Machine-learning estimates, not calculations

At the surrogate r²SCAN+rVV10 level, the interface between Mo(110) and ZrSi(210) (remark: this method has passed no lab check, and failed one on pairs that react) shows a work of separation of 4.3 J/m². At the surrogate r²SCAN+rVV10 level, Pm-3n Nb3Au(100) on Pm-3m LuMg(100) shows a work of separation of 3.45 J/m². At the surrogate r²SCAN+rVV10 level, the orthorhombic Nb5B6(010)/hexagonal AlB2(10-11) interface shows a work of separation of 3.9 J/m². At the surrogate r²SCAN+rVV10 level, Pm-3m HfRu(110) on Pnma MoGe2(001) shows a work of separation of 3.8 J/m². At the surrogate r²SCAN+rVV10 level, I4/mmm TiGa3(112) on Pm-3m FeNi3(110) shows a work of separation of 4.24 J/m². According to surrogate r²SCAN+rVV10, the fcc Ni(111)/hexagonal AuSn(10-10) interface has a work of separation of 2.42 J/m². According to surrogate r²SCAN+rVV10, the cubic TbHg(100)/cubic TiRu(110) interface has a work of separation of 3.27 J/m². According to surrogate r²SCAN+rVV10, the cubic Nb3Al2C(100)/orthorhombic Co2Si(100) interface has a work of separation of 5.5 J/m². At the surrogate r²SCAN+rVV10 level, the orthorhombic Gd3NbO7(010)/HfO2(010) [Pbca] interface shows a work of separation of 2.19 J/m². At the surrogate r²SCAN+rVV10 level, the cubic Ir(110)/cubic GeTe(100) interface (remark: this method failed a lab check: work of separation) shows a work of separation of 2.97 J/m². According to surrogate r²SCAN+rVV10, the trigonal Ta2C(10-10)/cubic K2PtCl6(100) interface (remark: this method failed a lab check: work of separation) has a work of separation of 2.39 J/m². At the surrogate r²SCAN+rVV10 level, the trigonal PtSe2(0001)/hexagonal Nd(0001) interface shows a work of separation of 2.42 J/m². At the surrogate r²SCAN+rVV10 level, the body-centered tetragonal In(101)/tetragonal Cu2CdGeSe4(001) interface (remark: this method failed a lab check: work of separation) shows a work of separation of 0.63 J/m². At the surrogate r²SCAN+rVV10 level, the tetragonal Pd4S(100)/bcc Ta(110) interface shows a work of separation of 4.83 J/m². According to surrogate r²SCAN+rVV10, the hexagonal LiPd(10-11)/fcc Ni(110) interface has a work of separation of 3.16 J/m². According to surrogate r²SCAN+rVV10, the cubic ZrMo2(100)/cubic YSb(100) interface has a work of separation of 2.15 J/m². At the surrogate r²SCAN+rVV10 level, the triclinic Bi4O7(010)/cubic InAs(110) interface shows a work of separation of 0.29 J/m². According to surrogate r²SCAN+rVV10, P-3m1 Ti2O(01-11) on P63/mmc ZrNi3(10-10) has a work of separation of 4.01 J/m². According to surrogate r²SCAN+rVV10, the CrB-type TaB(111)/orthorhombic HfSi2(010) interface has a work of separation of 4.48 J/m². At the surrogate r²SCAN+rVV10 level, the interface between Ir(111) and B-ended ZrB2(0001) (remark: this method has passed no lab check, and failed one on pairs that react) shows a work of separation of 5.03 J/m². At the surrogate r²SCAN+rVV10 level, the interface between Ba(110) and RuO2(110) (remark: this method has passed no lab check, and failed one on pairs that react) shows a work of separation of 3.15 J/m². According to surrogate r²SCAN+rVV10, the interface between Nb(110) and zinc blende-type BN(110) (remark: this method failed its lab check) has a work of separation of 2.74 J/m². At the surrogate r²SCAN+rVV10 level, the cubic Li2Te(111)/rhombohedral Ba2NF(0001) interface shows a work of separation of 0.65 J/m². According to surrogate r²SCAN+rVV10, the C49 ZrSi2(021)/hexagonal LaSeF(0001) interface (remark: this method failed a lab check: work of separation) has a work of separation of 0.79 J/m². According to surrogate r²SCAN+rVV10, the β-Mn-type Mo3Al2C(110)/orthorhombic Bi2S3(100) interface (remark: this method failed a lab check: work of separation) has a work of separation of 1.74 J/m². At the surrogate r²SCAN+rVV10 level, the cubic Ir(100)/rhombohedral CsICl2(01-12) interface (remark: this method failed a lab check: work of separation) shows a work of separation of 1.48 J/m². At the surrogate r²SCAN+rVV10 level, the cubic LaSn3(100)/WC-type MoP(10-10) interface shows a work of separation of 2.03 J/m². According to surrogate r²SCAN+rVV10, the orthorhombic FeAl3Si2(100)/tetragonal FePd(001) interface has a work of separation of 3.73 J/m². At the surrogate r²SCAN+rVV10 level, the hcp Lu(10-10)/trigonal Sc2C(0001) interface shows a work of separation of 2.32 J/m². According to surrogate r²SCAN+rVV10, Cmcm SrSn(001) on Fm-3m Ag(111) has a work of separation of 1.29 J/m². At the surrogate r²SCAN+rVV10 level, the α2-Ti3Al(0001)/cubic LaCd(110) interface shows a work of separation of 2.58 J/m². According to surrogate r²SCAN+rVV10, the fcc Au(110)/hexagonal Ru2B3(10-10) interface has a work of separation of 2.98 J/m².